According to ML-r2SCAN meta-GGA, triclinic CaMg4Zr3Pt8Au16 (P1) has a plasma frequency of 3.30 eV. According to ML-HSE06 hybrid DFT, Na2Mn2VZn2NiO10 (P-1) has a predicted band gap of 2.19 eV. At the ML-r2SCAN meta-GGA level, the (10-10) surface of ZrPtCd (P63/mmc) shows a surface energy of 1.53 J/m². According to ML-r2SCAN meta-GGA, the (10-12) surface of Nb5MgGe3 (P63/mcm) has a work function of 4.00 eV. At the ML-r2SCAN meta-GGA level, orthorhombic TbFeSi2 (Cmcm) shows a bulk modulus of 114 GPa. At the ML-r2SCAN meta-GGA level, LiZnCl3 (Pnma) shows a mean electron effective mass of 0.50 electron masses. According to ML-r2SCAN meta-GGA, orthorhombic Rh2Ir2Pt (Imm2) has a formation energy of 0.00 eV per atom. According to ML-r2SCAN+rVV10, the C(0001) [P63/mmc]/Si3N4(10-10) [P63/m] interface (remark: this method failed a lab check) has a work of separation of 0.36 J/m². At the ML-r2SCAN+rVV10 level, monoclinic Sr24As5P10H3 (Cm) shows a mean electron effective mass of 1.32 electron masses. According to ML-r2SCAN+rVV10 with HSE06 band edges, single-layer Bi2Se3 contacted by PdBi2 (remark: this method failed a lab check) has an electron barrier of -0.83 eV. According to ML-r2SCAN+U, triclinic Mg2Mn3AsBr4F8 (P-1) has a hole mass of 3.7 m_e. According to ML-r2SCAN+rVV10, monoclinic K10Rb4Tl6Se10S5 (C2) has a hole mass of 5.8 m_e.